The room-temperature ML-estimated bulk modulus B for P3Mo5 is approximately 283 gigapascals.